Estimated by a model fitted to DFT

compound  theory  remark  ideal work of separation [J/m²]
Fm-3m Ag(111) on Fd-3m Ca2Nb2O7(110)  ML-estimated r2SCAN+rVV10  this method failed a lab check: work of separation  0.49
tetragonal yttrium disilicide (103)/thallium iodide (001) interface  ML-estimated r2SCAN+rVV10  this method failed a lab check: work of separation  0.42
Sr3SiO (100)/beryllium telluride (110) interface  ML-estimated r2SCAN+rVV10  -  0.62
YRh2 (110)/calcium pyrotantalate (110) interface  ML-estimated r2SCAN+rVV10  this method failed a lab check: work of separation  1.19
scandium monosilicide (111)/Pt3Te4 (0001) interface  ML-estimated r2SCAN+rVV10  -  1
YCu5 (10-10)/lutetium (10-11) interface  ML-estimated r2SCAN+rVV10  -  3.08
praseodymium hexaboride (111)/silica (110) [I-42d] interface  ML-estimated r2SCAN+rVV10  this method failed a lab check: work of separation  1.42
calcium (111) on B-terminated tantalum diboride (0001)  ML-estimated r2SCAN+rVV10  this method has passed no lab check, and failed one on pairs that react  2.96
Mn2Au (001)/cadmium diphosphide (010) interface  ML-estimated r2SCAN+rVV10  this method failed a lab check: work of separation  1.97
Ti3Ge (101)/dinickel germanide (001) interface  ML-estimated r2SCAN+rVV10  -  4.16
Mo3Ge (100)/β-Co (100) interface  ML-estimated r2SCAN+rVV10  -  4.59
P42/mnm RuO2(101) on P-421m BaTe3(100)  ML-estimated r2SCAN+rVV10  this method failed a lab check: work of separation  0.92
trichromium silicide (111)/potassium chloride (110) interface  ML-estimated r2SCAN+rVV10  this method failed a lab check: work of separation  0.69
ruthenium dioxide (100)/tin (101) interface  ML-estimated r2SCAN+rVV10  -  1.69
HfIr3 (100)/lead sulfide (100) interface  ML-estimated r2SCAN+rVV10  this method failed a lab check: work of separation  2.3
protactinium (110)/calcium hydride bromide (001) interface  ML-estimated r2SCAN+rVV10  this method failed a lab check: work of separation  0.38
chromium (110) on tungsten disilicide (001)  ML-estimated r2SCAN+rVV10  this method has passed no lab check, and failed one on pairs that react  4.01
PrCd (100)/FeAl3Si2 (001) interface  ML-estimated r2SCAN+rVV10  -  2.81
tantalum disilicide (10-10)/Ti3B4 (001) interface  ML-estimated r2SCAN+rVV10  -  3.73
ZrW2 (100)/aluminum phosphide (110) interface  ML-estimated r2SCAN+rVV10  this method failed a lab check: work of separation  2.86
calcium (001) on Al-terminated lithium aluminate (101)  ML-estimated r2SCAN+rVV10  this method failed a lab check: a work of adhesion's change between two substrates  1.92
tin (110)/nickel nitride (11-21) interface  ML-estimated r2SCAN+rVV10  -  2.73
P6/mmm NbAu2(11-20) on C2/m Nb6C5(110)  ML-estimated r2SCAN+rVV10  -  3.5
rhenium (0001)/dinickel silicide (100) interface  ML-estimated r2SCAN+rVV10  -  4.39